Machine-learning estimates, not calculations

compound  theory  remark  work per unit area to separate the interface into two free surfaces [J/m^2]
Ti3SiC2(0001) (P63/mmc)/ZrO2(001) (P42/nmc) stack  surrogate r²SCAN+rVV10  this method failed a lab check: work of separation  3.31
Fm-3m Li2Te(111) on I-42m Cu2HgGeS4(001)  surrogate r²SCAN+rVV10  -  0.47
Cu(100) (Fm-3m)/ScRh3(100) (Pm-3m) stack  surrogate r²SCAN+rVV10  -  4.06
Cd(10-10) (P63/mmc)/WSe2(0001) (P63/mmc) stack  surrogate r²SCAN+rVV10  this method failed a lab check: work of separation  0.44
Fm-3m Au(111) on C2/m Ti8Se3(001)  surrogate r²SCAN+rVV10  -  2.93
Nb3Ge(111) (Pm-3n)/TaSi2(0001) (P6422) stack  surrogate r²SCAN+rVV10  -  3.91
Be(10-10) (P63/mmc)/Zr2InN(0001) (P63/mmc) stack  surrogate r²SCAN+rVV10  -  4
Ru(10-10) (P63/mmc)/Ca3Ti2O7(100) (Cmc21) stack  surrogate r²SCAN+rVV10  this method failed a lab check: work of separation  1.46
Fe3Al(110) (Fm-3m)/Co2MnGa(110) (Fm-3m) stack  surrogate r²SCAN+rVV10  -  5.32
Ba3As2O8(0001) (R-3m)/CaNb2O6(100) (Pbcn) stack  surrogate r²SCAN+rVV10  -  1.4
WB2(10-12) (P63/mmc)/TiN(100) (Fm-3m) stack  surrogate r²SCAN+rVV10  -  2.6
RuS2(100) (Pa-3)/MgSe(100) (Fm-3m) stack  surrogate r²SCAN+rVV10  -  1.16
ZrC(100) (Fm-3m)/HfS3(001) (P21/m) stack  surrogate r²SCAN+rVV10  this method failed a lab check: work of separation  0.48
I4/mmm NbPd3(001) on F-43m LuNiSb(100)  surrogate r²SCAN+rVV10  this method failed a lab check: work of separation  3.19
ScAl3(110) (Pm-3m)/BiOI(001) (P4/nmm) stack  surrogate r²SCAN+rVV10  this method failed a lab check: work of separation  0.54
YP(100) (Fm-3m)/YSF(0001) (P63/mmc) stack  surrogate r²SCAN+rVV10  this method failed a lab check: work of separation  1.05